## KTbZnSe<sub>3</sub> in Cmcm, terbium vacancy (VTb), optimal growth conditions for forming the defect
ML-r2SCAN+rVV10 with HSE06 band edges results
remark: further charges may be stable
formation energy with the Fermi level at midgap: 1.23 eV

## NdAlF<sub>6</sub> in R-3m
ML-hybrid DFT (HSE06) results
remark: 4f levels left out
estimated VBM–CBM gap: 9.67 eV

## C<sub>10</sub>H<sub>12</sub>BrNO<sub>3</sub>(100) in P2<sub>1</sub>
ML-r2SCAN+rVV10 results
ionization energy: 5.65 eV

## TlCrP<sub>2</sub>O<sub>7</sub> in P2<sub>1</sub>/c
ML-PBEsol+U results
remark: without LO-TO splitting
highest Γ-point phonon frequency: 1229 cm-1

## CaLa3Ga4 in P4/mmm, (221) surface
ML-DFT (r2SCAN) results
surface energy: 0.95 J/m2

## amorphous Cu51B49 oxynitride with 22% N
ML-r2SCAN with HSE06's shift results
remark: a learned potential made the glass; this method failed a lab check
estimated optical band gap E<sub>g</sub> from the Tauc plot: 3.62 eV

## C<sub>16</sub>H<sub>12</sub>BrNO<sub>2</sub> in P-1
ML-r2SCAN+rVV10 results
shear modulus G: 5.2 GPa

## amorphous SiO2/HfO2 with an oxide layer of 75% Yb and 25% V
ML-DFT (r2SCAN) results
remark: a learned potential made the glass; this method failed a lab check; the HfO2 is largely crystalline
V<sub>th</sub> shift: -0.156 V

## AuBi/a-ZrO<sub>2</sub>
ML-DFT (r2SCAN) results
remark: a learned potential made the glass
unrelaxed W<sub>sep</sub>: 0.26 J/m2

## In<sub>3</sub>ZnRuCu<sub>4</sub>Si<sub>6</sub>(133) in F222
ML-RPBE results
E<sub>ads</sub>(N) from RPBE: 0.02 eV

## CoAl<sub>3</sub>O<sub>6</sub> in R-3
ML-r2SCAN, quasi-harmonic to first order results
r2SCAN-calculated average linear thermal expansivity at T = 300 K: 5.6 ppm/°C

## pyrochlore NaTaO<sub>3</sub>, vacancy-mediated sodium self-diffusion, ion charge: 2, path: the easiest
ML-r2SCAN on a learned potential's paths results
activation barrier for hopping: 1.34 eV

## Hf in P6<sub>3</sub>/mmc, dilute Ge impurity
ML-DFT (r2SCAN) results
heat of solution ΔH<sub>sol</sub> from the pure element: -0.63 eV

## a-Al<sub>0.41</sub>Sn<sub>0.25</sub>In<sub>0.19</sub>Ga<sub>0.15</sub>O<sub>1.63</sub>
ML-r2SCAN+rVV10 results
remark: a learned potential made the glass
mass density: 5.26 g/cm³

## Lu<sub>3</sub>ZrO(20-1) in C2
ML-DFT (r2SCAN) results
workfunction: 3.58 eV

## K12PrNdH3F15 in P21
ML-DFT (r2SCAN) results
formation energy: -2.86 eV atom⁻¹

## MgMnZnO4 in Pnma
ML-r2SCAN+U and HSE06 results
electronic dielectric constant: 4.82

## amorphous Te19Sb25Ga56
an ML model of a learned potential results
mass density: 5.27 g/cm³

## a-Ga<sub>0.28</sub>Si<sub>0.05</sub>As<sub>0.27</sub>Se<sub>0.4</sub>
an ML model of a learned potential results
mass density: 4.45 g/cm³

## GaAsP (P content 87.5%)/CdS heterojunction on a (001) GaAs substrate
ML-HSE06 + spin-orbit coupling results
remark: this method failed a lab check
hole barrier from GaAs<sub>0.125</sub>P<sub>0.875</sub> into CdS: 1.07 eV

## SbI<sub>3</sub> in R-3, boron replacing antimony (BSb)
ML-hybrid DFT (HSE06) results
remark: further charges may be stable
charge-state transition level (0/-) referenced to the VBM: 2.12 eV

## SnCoAl<sub>5</sub> in P4/mmm
ML-DFT (r2SCAN) results
estimated VBM–CBM gap: 0.00 eV

## Si/GeSn (Sn content 9.375%) heterojunction on a (110) Ge substrate
ML-HSE06 + spin-orbit coupling results
remark: this method failed a lab check
hole barrier from Si into Ge<sub>0.90625</sub>Sn<sub>0.09375</sub>: -0.80 eV

## a-Ge<sub>0.1</sub>As<sub>0.15</sub>P<sub>0.12</sub>Se<sub>0.63</sub>
ML-r2SCAN+rVV10 results
remark: a learned potential made the glass
mass density: 4.08 g/cm³